Rough figures, taken from calculations and perturbed at random.

Here the migration barrier (in all three dimensions) for vacancy-mediated oxygen diffusion on the silicon sublattice in cubic Si (#227, diamond-cubic, -1 charge state, unpaired electrons: 1) (remark: The program warned of excitonic_instability at the lowest form or on the highest hop, so an electronic state may not be the lowest; In HSE06 the form with 3 unpaired electrons is 0.09 eV lower, and its own barrier is 2.28 eV) is given by approximate r2SCAN as about 2.0 eV.
For a defect pair of a tin-site vacancy and a fluorine-for-oxygen substitution (VSn–FO) in rutile SnO₂ (remark: F_O–v_Sn can rearrange into a lower defect; v_Sn(-4) may not be converged; v_Sn can rearrange into a lower defect), approximate HSE06 gives the binding energy (positive if they attract) (Fermi level at the conduction band's bottom) as about 2.19 eV.
In this work, the binding energy (positive if they attract) (Be_Al(-1) + H_i(-1) → Be_Al–H_i(-2)) for Be on Al's site next to interstitial H in zinc-blende AlAs (F-43m) (remark: Be_Al–H_i(-2) is lower with its parts further apart) at the approximate r2SCAN level is -0.5 eV.
For reference, the approximate r2SCAN+rVV10 with HSE06 band edges valence offset (film less substrate) for SrMg₂N₂(10-11) on hexagonal CdS(11-20) is 2.33 eV.
For P on Si's site next to interstitial O in 4H-SiC (P63mc), approximate HSE06 gives the binding energy (positive if they attract) (between neutral defects) as about 0.66 eV.
The approximate HSE06 data give the partition energy (inside Al0.25Ga0.75As less inside GaAs) for B in place of Al or Ga at the interface of Al0.25Ga0.75As on GaAs(001) (1.56×10¹⁴ per cm²) as 0.1 eV.
Here the metastable transition level below conduction band (-1/-2) for Ge on Si's site next to interstitial H in β-Si3N4 (P63/m) is given by approximate HSE06 as -0.62 eV.
Approximate r2SCAN (Ansatz, on VASP's structure, spin orbit: False) | silicon contacted by amorphous Ti₀.₅₀Si₀.₅₀ (wide sample 1) with Sb in place of Si at site 8 of plane 5 (4 neighboring Si atoms) | shift of the electron barrier | -0.23 eV
Method: approximate HSE06; property: transition level above valence band (+2/0); structure: a defect pair of a phosphorus-site vacancy and a zinc-for-gallium substitution (VP–ZnGa) in zinc-blende GaP; value: about 0.63 eV.
Result for Sb substituting for Si in atomic layer 1 of the interface between amorphous Co₀.₅₀Si₀.₅₀ and Si (site 3, coordinated by 4 Co and 2 Si, sample 2), approximate r2SCAN (VASP, relaxed, k points: 4, spin orbit: False) level, segregation energy from the bulk: about -1.09 eV.
The entry for ZrPt₃/ZnS(001) (remark: this method failed its lab check) records the approximate r2SCAN with HSE06 band edges hole barrier as 1.83 eV.
We consider the S_Si defect at film site 5 of Si/a-Ti₀.₅₀Si₀.₅₀ interface sample 3 (coordination environment: 8 Ti, 1 Si), for which the approximate r2SCAN (VASP, relaxed) shift of the electron barrier is 0.2 eV.
The approximate r2SCAN+rVV10 prediction for the work of separation of Cd(0001) on Ga-ended Ti2GaC(0001) (211 MAX structure) is about 1.51 J/m².
Applied to 1L-α-In₂Se₃ (tetrahedral In down) in contact with Pd(100) (remark: the sheet didn't stay whole), approximate r2SCAN+rVV10 gives the unrelaxed work of separation as about 2.19 J/m².
The approximate r2SCAN+rVV10 with HSE06 band edges conduction offset (film less substrate) for CaTiO₃(010) on BaSrTi₂O₆(110) [perovskite (100)] is about 0.38 eV.
In the case of Cu₂HgSiS₄(110) on Cu₂O(111), the conduction offset (film less substrate) from approximate r2SCAN+rVV10 with HSE06 band edges is -0.3 eV.
